Estimates, from a fitted model

Each compound, then its ML-estimated fundamental gap [eV]
AgGa3K2Se6 = 1.94
Cu1.97Li0.03SnS3 (Cc, no. 9) = 1.04
B0.6N0.4 = 3.24
Si0.9P0.1 = 1.10
Sr0.85Ba0.15Si2 = 0.79
FeMgAs2S7 = 1.65
Cs2PbI0.1Cl5.9 = 3.02
RbV3Te2O12 = 2.54
AlAs0.3P0.7 = 2.23
Sr5V3O12Cl0.4Br0.6 = 3.74
Zn0.8Mn0.2I2O6 = 3.22
Li2Co0.2Zn0.8GeS4 = 2.60
AgLaO3 = 1.47
Cr0.6Nb1.4Sn2O7 (Fd-3m, no. 227) = 2.02
Pb0.85Cd0.15I2 = 2.49
RbBr0.6I0.4 = 6.13